## AlGa3Ge2S8 (P-1)
ML-rev-vdW-DF2 results
estimated band gap: 1.64 eV

## Ca$_{2}$SrZnSn$_{2}$ intermetallic (P$\bar{6}$m2)
ML-r2SCAN meta-GGA results
estimated band gap: 0.00 eV

## CrRh2Cu (Fmmm)
ML-r2SCAN meta-GGA results
estimated band gap: 0.00 eV

## NpBr$_{3}$·6H$_{2}$O (P2/c)
ML-r²SCAN+rVV10 results
estimated band gap: 1.71 eV